Neural-network predictions.

Ag2Au8Sn [C2/m] by ML-r2SCAN → cohesive energy with SOC 3.43 eV per atom